Calculated results with some random noise added

Formula  Case  Theory  Remark  Long-range migration barrier (in all three dimensions) [eV]
zinc-blende GaP  Mg_Ga with a neighbouring V_Ga in the -4 charge state  approximate r2SCAN  The guest and the vacancy have formal charges of one sign, so they may repel, and be kept together only by the definition; In r2SCAN a form with the empty site further from the guest, or the host further rearranged, lies up to 0.3 eV below the lowest compact form; The r2SCAN search in 216 sites also met a path whose top is at only about 1.8 eV  1.77